Machine-learning estimates, not calculations

Formula, Method, Remark, Work of separation W_sep [J/m²]
film of ScGe2(010) on Ta4AlC3(0001), ML-r2SCAN+rVV10, -, 4.41
film of Y3Ge5(001) on MgO(100), ML-r2SCAN+rVV10, this method failed a lab check: work of separation, 0.72